{"compound": "Cd2Ga6S11", "space_group": "#5", "system": "(001) slab, from the bulk band edges", "method": "ML-r²SCAN", "electron affinity (EA) [eV]": 4.08}
{"compound": "Sr2Sn", "space_group": "#225", "system": "(111) slab, from the bulk band edges", "method": "ML-HSE06", "electron affinity (EA) [eV]": 2.00}
{"compound": "ordered Hg0.25Cd0.25Zn0.5Te", "space_group": "#121", "system": "(001) slab, from the bulk band edges", "method": "ML-HSE06", "electron affinity (EA) [eV]": 3.93}
{"compound": "SrAs2O6", "space_group": "#14", "system": "(100) slab, from the bulk band edges", "method": "ML-HSE06", "electron affinity (EA) [eV]": 3.25}